Estimated by a model fitted to DFT

When Be on Ti's site next to Zn on Ti's site in rutile TiO2 (P42/mnm) is calculated with ML-HSE06, the binding energy of the pair in charge state -2 is 0.52 eV.

When carbon at an oxygen site next to interstitial oxygen in cubic Y2O3 (Ia-3) is calculated with ML-predicted HSE06, the neutral complex dissociation energy is 5.13 eV.